Calculated results with some random noise added

m-HfO2, N–Ba defect pair (N_O–Ba_Hf) by approximate HSE06 (remark: Ba_Hf–N_O(0) has rearranged away from the named sites; the host may rearrange around Ba_Hf–N_O(0); the host may rearrange around Ba_Hf(0)) -> pair binding energy (neutral pair from neutral constituents, positive if bound) 2.61 eV